Machine-learning estimates, not calculations

We ran estimated HSE06 on substitutional As on the Zr sublattice next to Mg on the Zr site in monoclinic ZrO2 and found that its binding energy (positive if they attract) (between neutral defects) is 2.4 eV.
When the 1NN complex of the Li_i defect with one P atom in place of a host In atom in zinc-blende InP is calculated with ML-estimated HSE06 (remark: shallow levels aren't counted), the transition level above valence band (+3/+1) is 0.48 eV.
We ran ML-HSE06 on the Mg_Zn-Be_i complex in wurtzite ZnO and found that its fixed-charge binding energy (q = +2) is 0.02 eV.
We ran estimated HSE06 on a complex of the C-on-La substitution and a single Ga atom replacing La at nearest-neighbour separation in rhombohedral perovskite LaAlO3 (remark: shallow levels aren't counted) and found that its location of ε(-4/-5) above the valence band edge is 4.65 eV.
When a complex of tin on the germanium site and a copper interstitial in rutile GeO2 is calculated with estimated HSE06, the energy lowering upon pairing, Sn_Ge(0) + Cu_i(0) → Sn_Ge–Cu_i(0) is 0.13 eV.
When La on the Mg site beside substitutional B on the Mg sublattice in MgO (Fm-3m) is calculated with ML-predicted HSE06, the pair binding energy (B_Mg(0) + La_Mg(+1) → B_Mg–La_Mg(+1)) is 0.57 eV.
When a nearest-neighbor pair of Cl substituting for S and Cl replacing a S atom in zinc-blende ZnS is calculated with ML-estimated HSE06 (remark: shallow levels aren't counted), the transition level above valence band (+2/0) is 3.22 eV.
When W substituting for C next to the P-on-C substitution in 4H-SiC is calculated with ML-HSE06, the binding energy for E_F pinned at the conduction band's bottom is 0.13 eV.
When vacancy-assisted Re on Sn sites (with V_Sn) in charge state -4 in rutile SnO2 is calculated with ML-HSE06, the migration barrier is 3.24 eV.
When the nearest-neighbour pair of the Mn_i defect and W at a site normally held by Hf in monoclinic HfO2 (P21/c) is calculated with surrogate HSE06, the binding energy of the complex formed via W_Hf(-1) + Mn_i(-2) → W_Hf–Mn_i(-3) is 0.9 eV.
We ran estimated HSE06 on B on the Ge sublattice immediately neighbouring F at an interstitial site in germanium and found that its binding energy (positive if they attract) (B_Ge(-1) + F_i(+1) → B_Ge–F_i(0)) is 0.72 eV.
When Y-site Sr with an adjacent Y vacancy in charge state -4 in Y2O3 (Ia-3) (bixbyite) is calculated with estimated r2SCAN, the migration barrier is 2.65 eV.
We ran surrogate HSE06 on Si at a site normally held by O with one Zr atom in place of a host Ga atom as its nearest neighbour in beta-Ga2O3 and found that its binding energy when E_F lies at mid-gap is -1.05 eV.
When Ag at a site normally held by Si in the first coordination shell of the Sn_Si substitutional defect in diamond cubic Si (Fd-3m) is calculated with surrogate HSE06 (remark: shallow levels aren't counted), the location of ε(0/-1) above the valence band edge is 0.77 eV.
When N_O + V_O complex in charge state +3 in SrTiO3 (tetragonal) is calculated with surrogate HSE06, the energy barrier for diffusion (excluding formation) is 1.32 eV.
When P on O's site next to Sn on Si's site in alpha-quartz SiO2 (P3221) is calculated with ML-HSE06 (remark: shallow levels aren't counted), the +1/0 thermodynamic level (from VBM) is 2.97 eV.
When the K_Al-Mg_Al complex in α-Al2O3 is calculated with estimated HSE06 (remark: shallow levels aren't counted), the location of ε(+1/0) above the valence band edge is 0.89 eV.
We ran estimated HSE06 on a nearest-neighbor pair of a F atom occupying a N site and Al at a B site in bulk hexagonal BN (remark: shallow levels aren't counted) and found that its ε(+2/+1) − E_V is 1.95 eV.
We ran ML-predicted HSE06 on P at a site normally held by Si and B on the Si sublattice side by side in zircon (ZrSiO4) and found that its energy gain upon B_Si(+1) + P_Si(+1) → B_Si–P_Si(+2) is -0.19 eV.
We ran ML-estimated HSE06 on one Re atom in place of a host Si atom directly beside Al on the Si sublattice in HfSiO4 (I41/amd) (remark: shallow levels aren't counted) and found that its position of the -1/-2 level above the VBM is 5.84 eV.
We ran ML-HSE06 on the first-neighbour pair formed by F substituting for O and the Zn-on-La substitution in hexagonal La2O3 and found that its pair binding energy at total charge -2 is 0.82 eV.
We ran ML-HSE06 on interstitial platinum diffusion in YF3 (Pnma) (orthorhombic, charge +2) and found that its kinetic barrier to long-range diffusion is 1.98 eV.
We ran ML-estimated HSE06 on Na substituting for Be adjacent to substitutional Ga on the Be site in wurtzite BeO and found that its pair binding energy at total charge -4 is -1.48 eV.
When interstitial N in Co (P63/mmc) (hcp) is calculated with ML-predicted r2SCAN, the long-range migration barrier is 1.11 eV.